{"compound": "Ta3Al2C(110)/monoclinic Al2O3(100) junction", "method": "ML-r2SCAN+rVV10", "remark": "this method failed a lab check", "interface separation energy [J/m²]": 0.97}
{"compound": "ScPt(110)/YF3(111) junction", "method": "ML-r2SCAN+rVV10", "remark": "this method failed a lab check", "interface separation energy [J/m²]": 1.18}
{"compound": "Ti3AlC(100)/GaSb(111)A junction", "method": "ML-r2SCAN+rVV10", "remark": "this method failed a lab check", "interface separation energy [J/m²]": 2.04}
{"compound": "R-3m Bi3Se4(0001) on F-43m AlSb(110)", "method": "ML-r2SCAN+rVV10", "remark": "this method failed a lab check", "interface separation energy [J/m²]": 0.42}
{"compound": "Fm-3m Au(100) on Fm-3m TbTe(100)", "method": "ML-r2SCAN+rVV10", "remark": "this method failed a lab check", "interface separation energy [J/m²]": 1.93}
{"compound": "P42/mnm TaO2(100) on Fd-3m LuIr2(111)", "method": "ML-r2SCAN+rVV10", "remark": "this method failed a lab check", "interface separation energy [J/m²]": 2.93}
{"compound": "Sr2Ta2O7(010)/RbH(100) junction", "method": "ML-r2SCAN+rVV10", "remark": "this method failed a lab check", "interface separation energy [J/m²]": 0.57}
{"compound": "Zr5Al3C(0001)/Ca2Si(100) junction", "method": "ML-r2SCAN+rVV10", "remark": "this method failed a lab check", "interface separation energy [J/m²]": 2.02}